# A fitted model's guesses for known or invented materials (not first-principles results)

Q: What does ML-DFT (r2SCAN) give for Y2Ni4NaGe3 [I-4m2, #119]?
A: The ρλ product along the best axis is 11 ×10⁻¹⁶ Ω m².

Q: What does ML-DFT (r2SCAN) give for Zr6IrSb2 [P-62m]?
A: The ρ0 × λ is 18 ×10⁻¹⁶ Ω m².